Predictions of a model fitted to DFT for materials that may not exist

Tl3Pb2USe6 (space group C2/m) was studied in ML-r2SCAN+rVV10 and r2SCAN, where its strongest infrared line equals 102 cm-1. NaTlSr2I6 (space group P2_1) was studied in ML-r2SCAN with spin–orbit coupling, where its valence spin splitting coefficient α equals 0.1598 eV Å. GaCrO2 (space group P63/mmc) was studied in ML-r2SCAN, where its absorption of a small sphere in water (400 to 700 nm) equals 21.8 μm²/μm³. SrSi2O5 (space group C2/c) was studied in ML-r2SCAN, where its hole polaron binding equals 435 meV. amorphous Mo44Te34Bi22 oxide was studied in ML-r2SCAN+rVV10 (remark: a learned potential made the glass), where its mean bond length equals 2.043 Å. ordered SeBr1.5Cl0.5 (space group C2/c) was studied in ML-r2SCAN shifted to the HSE06 gap with spin–orbit coupling, where its birefringence at 589 nm equals 1.16. Within ML-r2SCAN+rVV10, Mn2CoNi2Te5S3 (space group Fd-3m) is found to have a log moment slope with log volume of 0.83. ScBe2CoIr (space group P-6) was studied in ML-r2SCAN, where its reflectance (633 nm) equals 58.1 %. Within ML-r2SCAN, HfCuRe2 (space group Fm-3m) is found to have a density of 16.8 g/cm³. barium zinc orthosilicate (space group Pnma) was studied in ML-r2SCAN+U and HSE06, where its total infrared intensity equals 4134 km/mol. Within ML-r2SCAN, Ni3Rh2 (space group R-3m) is found to have a largest atomic moment of 1.06 μB. Within ML-r2SCAN, SrZn2In5 (space group Immm) is found to have a lowest plasmon of 11.2 eV.